{"formula": "Pd(100)/1L WSSe (Se side down)", "xc": "ML-r²SCAN+rVV10", "unrelaxed W_sep [J m⁻²]": 1.32}
{"formula": "Pd(110)/1L PtSe2", "xc": "ML-r²SCAN+rVV10", "unrelaxed W_sep [J m⁻²]": 1.77}
{"formula": "IrO2(110)/1L antimonene", "xc": "ML-r²SCAN+rVV10", "unrelaxed W_sep [J m⁻²]": 2.43}
{"formula": "Cu(100)/1L SnO", "xc": "ML-r²SCAN+rVV10", "unrelaxed W_sep [J m⁻²]": 1.24}
{"formula": "Rh(110)/1L PtTe2", "xc": "ML-r²SCAN+rVV10", "unrelaxed W_sep [J m⁻²]": 2.33}
{"formula": "ZrSiS/1L α-In2Se3 (octahedral In down)", "xc": "ML-r²SCAN+rVV10", "unrelaxed W_sep [J m⁻²]": 0.33}
{"formula": "HfN(100)/1L antimonene", "xc": "ML-r²SCAN+rVV10", "unrelaxed W_sep [J m⁻²]": 1.75}
{"formula": "monolayer Sb2Te3 on IrO2(110)", "xc": "ML-r²SCAN+rVV10", "unrelaxed W_sep [J m⁻²]": 1.44}
{"formula": "Cd(0001)/1L BiOBr", "xc": "ML-r²SCAN+rVV10", "unrelaxed W_sep [J m⁻²]": 0.33}
{"formula": "PtTe2/1L MoTe2", "xc": "ML-r²SCAN+rVV10", "unrelaxed W_sep [J m⁻²]": 0.28}
{"formula": "Ir(110)/1L HfSe2", "xc": "ML-r²SCAN+rVV10", "unrelaxed W_sep [J m⁻²]": 1.63}
{"formula": "Al(111)/1L α-In2Se3 (octahedral In down)", "xc": "ML-r²SCAN+rVV10", "unrelaxed W_sep [J m⁻²]": 0.87}
{"formula": "monolayer α-In2Se3 (octahedral In down) on Ir(110)", "xc": "ML-r²SCAN+rVV10", "unrelaxed W_sep [J m⁻²]": 2.52}
{"formula": "Rh(110)/1L MoTe2", "xc": "ML-r²SCAN+rVV10", "unrelaxed W_sep [J m⁻²]": 1.76}
{"formula": "monolayer MoS2 on IrO2(110)", "xc": "ML-r²SCAN+rVV10", "unrelaxed W_sep [J m⁻²]": 0.54}
{"formula": "Ru(10-11)/1L antimonene", "xc": "ML-r²SCAN+rVV10", "unrelaxed W_sep [J m⁻²]": 2.75}